Estimates for ideal, clean interfaces

Sb(0001) deposited on WC-ended W2C(110) by estimated r²SCAN+rVV10 (remark: this method has passed no lab check, and failed one on pairs that react) → work of separation 2.1 J m⁻²
film of tetragonal SrNb4O6(001) on tetragonal V3S(110) by estimated r²SCAN+rVV10 → work of separation 1.8 J m⁻²
I-42m Cu2CdSnTe4(001) on Pnnm RuAs2(101) by estimated r²SCAN+rVV10 → work of separation 1.3 J m⁻²
film of hexagonal ThNi2(0001) on hexagonal AlTi4N3(0001) by estimated r²SCAN+rVV10 → work of separation 5.1 J m⁻²